amorphous Ta48Nb33La19 oxide / ML-r2SCAN with HSE06's shift (remark: a learned potential made the glass; this method failed a lab check) / estimated Tauc-plot optical bandgap 4.48 eV
24.5Al2O3-46.3HfO2-11.6B2O3-17.7SrO glass (mol%) / ML-r2SCAN with HSE06's shift (remark: a learned potential made the glass; this method failed a lab check) / estimated Tauc-plot optical bandgap 5.87 eV
amorphous B48As37Hf15 oxide / ML-r2SCAN with HSE06's shift (remark: a learned potential made the glass; this method failed a lab check) / estimated Tauc-plot optical bandgap 5.54 eV
Si7Ge9S77Se7 glass / ML-r2SCAN with HSE06's shift (remark: a learned potential made the glass; this method failed a lab check) / estimated Tauc-plot optical bandgap 2.31 eV
45ZrO2-25SrO-17CaO-13BaO glass (mol%) / ML-r2SCAN with HSE06's shift (remark: a learned potential made the glass; this method failed a lab check) / estimated Tauc-plot optical bandgap 5.13 eV
HfO0.839N0.774 glass / ML-r2SCAN with HSE06's shift (remark: a learned potential made the glass; this method failed a lab check) / estimated Tauc-plot optical bandgap 3.23 eV
amorphous Al61B31Ge8 oxide / ML-r2SCAN with HSE06's shift (remark: a learned potential made the glass; this method failed a lab check) / estimated Tauc-plot optical bandgap 5.47 eV
Ge50In8Te42 glass / ML-r2SCAN with HSE06's shift (remark: a learned potential made the glass; this method failed a lab check) / estimated Tauc-plot optical bandgap 0.33 eV
54.6La2O3-31.9ZrO2-13.4Ta2O5 glass (mol%) / ML-r2SCAN with HSE06's shift (remark: a learned potential made the glass; this method failed a lab check) / estimated Tauc-plot optical bandgap 5.10 eV
Li41As8Te51 glass / ML-r2SCAN with HSE06's shift (remark: a learned potential made the glass; this method failed a lab check) / estimated Tauc-plot optical bandgap 1.37 eV
In31Mg12As57 glass / ML-r2SCAN with HSE06's shift (remark: a learned potential made the glass; this method failed a lab check) / estimated Tauc-plot optical bandgap 1.05 eV
Ga20Al20Se60 glass / ML-r2SCAN with HSE06's shift (remark: a learned potential made the glass; this method failed a lab check) / estimated Tauc-plot optical bandgap 2.24 eV
67.1ZrO2-22La2O3-11SiO2 glass (mol%) / ML-r2SCAN with HSE06's shift (remark: a learned potential made the glass; this method failed a lab check) / estimated Tauc-plot optical bandgap 5.29 eV
62.4HfO2-31.7ZnO-5.8Ta2O5 glass (mol%) / ML-r2SCAN with HSE06's shift (remark: a learned potential made the glass; this method failed a lab check) / estimated Tauc-plot optical bandgap 4.96 eV
amorphous Lu52Si48 oxide / ML-r2SCAN with HSE06's shift (remark: a learned potential made the glass; this method failed a lab check) / estimated Tauc-plot optical bandgap 6.04 eV
amorphous Si82Ti18 oxynitride with 64% N / ML-r2SCAN with HSE06's shift (remark: a learned potential made the glass; this method failed a lab check) / estimated Tauc-plot optical bandgap 3.42 eV